Estimated by a model fitted to DFT

P212121 KAs(010) on I4/mmm Bi2O2Se(101) | ML-estimated r2SCAN+rVV10 | work of separation 0.52 J/m²
Ag5SbS4 (110) covered by Ni2Si (101) | ML-estimated r2SCAN+rVV10 (remark: this method failed a lab check: work of separation) | work of separation 1.87 J/m²
NiGe (001) covered by Ni2Ge (100) | ML-estimated r2SCAN+rVV10 | work of separation 2.41 J/m²
KH (110) covered by Au (100) | ML-estimated r2SCAN+rVV10 (remark: this method failed a lab check: work of separation) | work of separation 1.15 J/m²
GaP (110) covered by TlBr (110) | ML-estimated r2SCAN+rVV10 | work of separation 0.68 J/m²
InSb (111)A covered by La4Ti3O12 (0001) | ML-estimated r2SCAN+rVV10 | work of separation 0.8 J/m²
Fm-3m KBr(100) on Fm-3m CsF(100) | ML-estimated r2SCAN+rVV10 | work of separation 0.2 J/m²
SiC (110) [F-43m] covered by BaPbO3 (121) | ML-estimated r2SCAN+rVV10 | work of separation 2.63 J/m²
WSi2 (101) covered by CuAl2 (110) | ML-estimated r2SCAN+rVV10 | work of separation 2.93 J/m²
ZnSe (110) covered by Ta (111) | ML-estimated r2SCAN+rVV10 (remark: this method failed a lab check: work of separation) | work of separation 2.34 J/m²
hexagonal MoS2 (0001) covered by AlB2 (0001) | ML-estimated r2SCAN+rVV10 (remark: this method failed a lab check: work of separation) | work of separation 0.48 J/m²
Pnma FeB(001) on Fm-3m Li2Se(110) | ML-estimated r2SCAN+rVV10 (remark: this method failed a lab check: work of separation) | work of separation 0.9 J/m²